Machine-learned estimates follow: all values approximate what the named method would give, and none is a calculation or measurement. Some random noise has been added.

With ML-predicted r2SCAN, the segregation energy (negative when the best interface site is more stable than a site inside the semiconductor) for the Ti interstitial at the buried interface of Nb-covered Ge(001) (remark: an idealized interface) is -2.2 eV.
ML-predicted HSE06 predicts the defect-pair binding energy (all species neutral, positive for attraction) for a single Ba atom replacing Ge directly beside one Ru atom in an interstitial position in germanium to be 2.2 eV.
Q: What is the ML-predicted HSE06 pair binding energy for bulk hexagonal BN with a single H atom replacing N sitting right next to C on the B sublattice (remark: all defects neutral)? A: 3.9 eV.
If ML-predicted HSE06 is used for the 1NN complex of Sb at a site normally held by Ge with W substituting for Ge in germanium, the resulting pair binding energy (neutral charge states, negative if unbound) is about 1.4 eV.
For Mn substituting for Mg and the O_i defect on neighbouring sites in MgO (Fm-3m), the neutral-pair binding energy (positive when the pair is more stable than its separate neutral parts) expected from ML-predicted HSE06 is 3.7 eV.
Note that the ML-predicted HSE06 binding energy (separated minus paired, all defects neutral) for substitutional Na on the Ce site and Sr on the Ce sublattice side by side in CeO2 is 0.2 eV.
Question: For a dopant-vacancy complex of composition Ge3CV in Si, what is the overall cluster binding energy (all species neutral, positive when more stable than the fully separated parts) in ML-predicted HSE06? Answer: 2.2 eV.
ML-predicted HSE06 puts the binding energy (energy released when two neutral defects form a neutral pair) for a defect pair in monolayer MoTe2 with a single Zn adatom next to the N_Mo substitutional defect at about 3.32 eV.
The ML-predicted r2SCAN work of separation for In(101) on N-ended tungsten carbide-type TaN(0001) with 3.0 atoms of C per square nanometre trapped beneath the film (remark: not checked against measurements) is about 1.7 J/m².
For the relaxed adhesion energy (work per area to split the interface, minimized over which surface keeps the impurity) for SiO2(111) (α-cristobalite structure) coated with CuPd(110), with a sheet density of 5.7e14 N atoms per cm² at the boundary (remark: not checked against measurements), the ML-predicted r2SCAN value is 0.1 J/m².
Property: trap binding energy (last interstitial only, all species neutral, positive if trapped); system: the defect in Si (Fd-3m) made by adding interstitial N to a monovacancy with one Ga substituted in its first shell; ML-predicted HSE06 value: about 4.4 eV.
Entry for Si containing Co at a site normally held by Si and Hf on a host lattice site as nearest neighbours: ML-predicted HSE06 binding energy (neutral pair relative to its separate neutral parts, positive if bound) = 1.4 eV.
